formula	space group	system	method	remark	result
Ba2Mg3Se3S2	Pna21	-	ML-r2SCAN+rVV10	-	shear modulus of elasticity 23.7 GPa
bilayer Sr2N	-	-	ML-r2SCAN+rVV10	this method failed a lab check	work of separation 0.469 J m⁻²
amorphous B48Ga40Ti12 oxide	-	-	ML-r²SCAN	a learned potential made the glass	static dielectric constant ε_0 8.0
Ra(BF4)Cl	Pmn21	-	ML-r²SCAN	-	incompressibility 32.9 GPa
Ti	P63/mmc	dilute solid solution of iron	ML-r²SCAN	-	solution energy relative to the elemental solute 0.63 eV
YZn3 deposited on Si(110)	-	-	ML-r2SCAN with HSE06 band edges	this method failed a lab check	Schottky barrier to the conduction band 0.38 eV
Si10H12IGe3O6S	P21/m	-	ML-r2SCAN+rVV10	-	effective mass of electrons 1.32 m₀
amorphous Si88Sr12 oxynitride with 41% N	-	-	ML-r2SCAN+rVV10	a learned potential made the glass	modulus of elasticity 119 GPa